Machine-learning estimates, not calculations

Zn(0001) on TiAl-ended Ti3AlN(111) (antiperovskite structure) | ML-estimated r2SCAN+rVV10 (remark: this method has passed no lab check, and failed one on pairs that react) | work of separation: 2.78 J/m2
Ag(111)/NiSi(111) junction | ML-estimated r2SCAN+rVV10 | work of separation: 2.34 J/m2
Ni$_3$B(010)/SrHBr(001) junction | ML-estimated r2SCAN+rVV10 (remark: this method failed a lab check: work of separation) | work of separation: 0.73 J/m2
SrSn(010)/Pd$_4$S(100) junction | ML-estimated r2SCAN+rVV10 | work of separation: 2.26 J/m2